Approximate values from a learned model for possibly hypothetical materials:

| crystal | theory | remark | total dielectric constant (electronic + ionic) |
|---|---|---|---|
| amorphous NiH (atomic ratio Ni:H = 85:15, density 2.285 g/cm³) | ML-r2SCAN | a learned potential made the glass | 15.1 |
| amorphous Si–Sr–O–N (33.1 at.% Si, 11.6 at.% Sr, 9.9 at.% O and 45.3 at.% N) | ML-r2SCAN | a learned potential made the glass | 10.3 |
| amorphous Si–Sr–K–P–O (19.6 at.% Si, 14.5 at.% Sr, 2.7 at.% K, 2.3 at.% P and 60.9 at.% O) | ML-r2SCAN | a learned potential made the glass | 8.0 |
| amorphous Hf–Zr–Si–Ta–O (14.5 at.% Hf, 13.2 at.% Zr, 3.3 at.% Si, 2 at.% Ta and 67 at.% O) | ML-r2SCAN | a learned potential made the glass | 19.0 |